Estimates for ideal, clean interfaces

film of BaSnO3(110) [Pm-3m] on Co3O4(100) [Fd-3m] | estimated r2SCAN+rVV10 | work per unit area to separate the interface into two free surfaces: 1.8 J/m²
film of Pt2Si3(10-10) [P63/mmc] on LuS(100) [Fm-3m] | estimated r2SCAN+rVV10 | work per unit area to separate the interface into two free surfaces: 1.8 J/m²
film of BaSnO3(110) [Pm-3m] on KPrS2(10-14) [R-3m] | estimated r2SCAN+rVV10 | work per unit area to separate the interface into two free surfaces: 0.9 J/m²
P63/mmc PdTe(10-10) on Im-3m Na(100) | estimated r2SCAN+rVV10 | work per unit area to separate the interface into two free surfaces: 1.4 J/m²
Fe(110)/polar orthorhombic hafnia-structured HfO2(100) interface | estimated r2SCAN+rVV10 (remark: this method failed a lab check: a work of adhesion's change between two substrates) | reversible work per unit area to separate the interface into two free surfaces: 1.8 J/m²
film of In(001) [I4/mmm] on HoRh(111) [Pm-3m] | estimated r2SCAN+rVV10 | work per unit area to separate the interface into two free surfaces: 2.7 J/m²
film of YbIn(110) [Pm-3m] on Co2MnAl(100) [Fm-3m] | estimated r2SCAN+rVV10 | work per unit area to separate the interface into two free surfaces: 2.9 J/m²
film of Hf3Ge2(110) [P4/mbm] on HfS3(001) [P21/m] | estimated r2SCAN+rVV10 (remark: this method failed a lab check: work of separation) | work per unit area to separate the interface into two free surfaces: 2.5 J/m²
film of CaPdF6(10-11) [R-3] on RbAlF4(001) [P4/mbm] | estimated r2SCAN+rVV10 | work per unit area to separate the interface into two free surfaces: 0.4 J/m²
Ba(110)/ZrC(001) interface | estimated r2SCAN+rVV10 (remark: this method has passed no lab check, and failed one on pairs that react) | reversible work per unit area to separate the interface into two free surfaces: 1.1 J/m²
film of CuSe2(010) [Pnnm] on Bi2Ir2O7(110) [Fd-3m] | estimated r2SCAN+rVV10 | work per unit area to separate the interface into two free surfaces: 1.4 J/m²
Fm-3m DyH2(111) on Pm-3n Cr3Si(111) | estimated r2SCAN+rVV10 | work per unit area to separate the interface into two free surfaces: 3.1 J/m²
film of FeAl6(001) [Cmcm] on Pt(111) [Fm-3m] | estimated r2SCAN+rVV10 | work per unit area to separate the interface into two free surfaces: 4.9 J/m²
film of ZnP2(001) [P43212] on Ba2OTe(001) [P4/nmm] | estimated r2SCAN+rVV10 | work per unit area to separate the interface into two free surfaces: 0.7 J/m²
film of BaNb7O9(001) [P4/mmm] on Si(100) [Fd-3m] | estimated r2SCAN+rVV10 (remark: this method failed a lab check: work of separation) | work per unit area to separate the interface into two free surfaces: 1.1 J/m²
I4/mcm CuAl2(101) on Pm-3m TmMg(110) | estimated r2SCAN+rVV10 | work per unit area to separate the interface into two free surfaces: 2.5 J/m²
film of NdCd(110) [Pm-3m] on Si(110) [Fd-3m] | estimated r2SCAN+rVV10 (remark: this method failed a lab check: work of separation) | work per unit area to separate the interface into two free surfaces: 2.6 J/m²
P63/mmc GaSe(0001) on Pnnm Bi2O2S(110) | estimated r2SCAN+rVV10 | work per unit area to separate the interface into two free surfaces: 0.3 J/m²
film of TiN(100) [Fm-3m] on YCu5(10-10) [P6/mmm] | estimated r2SCAN+rVV10 | work per unit area to separate the interface into two free surfaces: 1.5 J/m²
film of Tm(10-11) [P63/mmc] on CaSnO3(10-14) [R-3] | estimated r2SCAN+rVV10 (remark: this method failed a lab check: work of separation) | work per unit area to separate the interface into two free surfaces: 3.7 J/m²
film of Pt(100) [Fm-3m] on In(101) [I4/mmm] | estimated r2SCAN+rVV10 | work per unit area to separate the interface into two free surfaces: 3.9 J/m²
film of GaSb(110) [F-43m] on Ba2ZrO4(110) [I4/mmm] | estimated r2SCAN+rVV10 | work per unit area to separate the interface into two free surfaces: 0.6 J/m²
Pnma PtSi(011) on Pmn21 AgCd2GaS4(110) | estimated r2SCAN+rVV10 (remark: this method failed a lab check: work of separation) | work per unit area to separate the interface into two free surfaces: 1.3 J/m²
film of SrMg(110) [Pm-3m] on GeTe(110) [Fm-3m] | estimated r2SCAN+rVV10 (remark: this method failed a lab check: work of separation) | work per unit area to separate the interface into two free surfaces: 1.3 J/m²
film of Hf3Te2(001) [I4/mmm] on Cr(100) [Im-3m] | estimated r2SCAN+rVV10 | work per unit area to separate the interface into two free surfaces: 1 J/m²
film of CoSi2(111) [Fm-3m] on SrSn(001) [Cmcm] | estimated r2SCAN+rVV10 | work per unit area to separate the interface into two free surfaces: 1.6 J/m²
film of BaAgSb(10-10) [P63/mmc] on CsCuO(100) [Cmcm] | estimated r2SCAN+rVV10 | work per unit area to separate the interface into two free surfaces: 0.7 J/m²
film of HoTl(111) [Pm-3m] on TiGa3(001) [I4/mmm] | estimated r2SCAN+rVV10 | work per unit area to separate the interface into two free surfaces: 2.2 J/m²
film of Cr(111) [Im-3m] on Co(10-10) [P63/mmc] | estimated r2SCAN+rVV10 | work per unit area to separate the interface into two free surfaces: 4.4 J/m²
film of Ca3WO6(001) [P21/c] on TiS3(001) [P21/m] | estimated r2SCAN+rVV10 | work per unit area to separate the interface into two free surfaces: 0.4 J/m²
TiN(001)/Mo2B(101) interface | estimated r2SCAN+rVV10 (remark: this method has passed no lab check, and failed one on pairs that react) | reversible work per unit area to separate the interface into two free surfaces: 2.6 J/m²
P-1 HfZrO4(101) [baddeleyite (-101)] on Cmmm CdUO4(010) | estimated r2SCAN+rVV10 | work per unit area to separate the interface into two free surfaces: 1.3 J/m²